Surrogate-model predictions

Formula; Symmetry; Case; Theory; Remark; Result
cassiterite (stannic oxide); -; Cu-C pair (Cu_i–C_i); ML-estimated HSE06; shallow levels aren't counted; (3+/+) level relative to the valence band maximum 1.99 eV
4H-silicon carbide; P63mc; S-Pd pair (S_C–Pd_Si); ML-estimated HSE06; shallow levels aren't counted; (2+/+) level relative to the valence band maximum 0.17 eV
theta-aluminum oxide; -; Sn-C pair (Sn_Al–C_O); ML-estimated HSE06; shallow levels aren't counted; (0/-) level relative to the valence band maximum 4.24 eV
zinc-blende GaAs; F-43m; Cl on As's site next to interstitial Co; surrogate HSE06; shallow levels aren't counted; (+/-) level relative to the valence band maximum 1.34 eV